These calculated values have been blurred a little, so none is exact.

For the migration barrier (within the (0 0 1) plane) of Cr hopping between interstitial positions in SiC (P6_3mc, #186, 4H, neutral charge state) (remark: At the highest saddle the closed shell isn't the lowest electronic state; If the spin changes on the way, to 2 unpaired electrons, the barrier in r2SCAN in the smaller cell could be as low as 3.01 eV; If the spin changes on the way, to 4 unpaired electrons, the barrier in r2SCAN could be as low as 2.60 eV; If the spin changes on the way, to 4 unpaired electrons, the barrier in HSE06 could be as low as 2.50 eV), approximate DFT (r2SCAN) yields about 3.48 eV.
For vanadium migration by the interstitial mechanism in InGaZnO4 (P2/m, ordered crystalline, charge +2, unpaired electrons: 3) (remark: In r2SCAN a form with the displaced host atom further from the guest, or the host further rearranged, lies up to 0.3 eV below the lowest compact form; At the lowest form or the saddle a carrier is only weakly bound, and spreads over much of the supercell), we find the approximate hybrid DFT (HSE06) migration barrier (along [0 1 0]) to be 1.19 eV.
In the case of Sn migration by the interstitial mechanism in YF3 (Pnma, orthorhombic, charge 0), the migration barrier (along [0 1 0]) from approximate hybrid DFT (HSE06) is 1.15 eV.
Here the migration barrier (in all three dimensions) for O hopping between interstitial positions in BN (F-43m, #216, zinc-blende, neutral charge state) is given by approximate DFT (r2SCAN) as about 2.30 eV.
Within the approximate DFT (r2SCAN) approximation, the migration barrier (in all three dimensions) for P-vacancy-assisted migration of P-site N in InP (1- charge state) takes the value about 2.05 eV.
The migration barrier (along [0 0 1]) for Cu migration by the interstitial mechanism in SiO2 (P3221, α-quartz, charge +1), according to approximate hybrid DFT (HSE06), is 0.2 eV.
If approximate hybrid DFT (HSE06) is used for H hopping between interstitial positions in ZrO2 (P4_2/nmc, #137, tetragonal, 1+ charge state), the resulting migration barrier (in all three dimensions) is about 0.50 eV.
The approximate hybrid DFT (HSE06) functional places the migration barrier (in all three dimensions) for H hopping between interstitial positions in AlAs (1- charge state) at 1.1 eV.
Q: What is the approximate DFT (r2SCAN) migration barrier (in all three dimensions) for Pt hopping between interstitial positions in Sc2O3 (Ia-3, #206, bixbyite, neutral charge state)? A: about 1.4 eV.
Note on As hopping between interstitial positions in BN (F-43m, #216, zinc-blende, 1- charge state): migration barrier (in all three dimensions) with approximate DFT (r2SCAN) is 6.87 eV.
Within the approximate DFT (r2SCAN) approximation, the migration barrier (in all three dimensions) for Sn hopping between interstitial positions in Si (2+ charge state) takes the value about 1.47 eV.
If approximate hybrid DFT (HSE06) is used for Ga migration by the vacancy mechanism in In2O3 (Ia-3, bixbyite, on In's site, paired with a vacancy of In, charge -3), the resulting migration barrier (in all three dimensions) is about 1.6 eV.
